Bi3Ca2In5 [Pnma, No. 62]; ML-r2SCAN+rVV10; estimated band gap 0.00 eV
GaSb0.5As0.5/In0.1875Ga0.8125As0.0625P0.125Sb0.8125 on GaSb(001); ML-HSE06 + spin-orbit coupling (remark: this method failed a lab check); valence-band offset (GaAs0.5Sb0.5 minus In0.1875Ga0.8125As0.0625P0.125Sb0.8125) -0.02 eV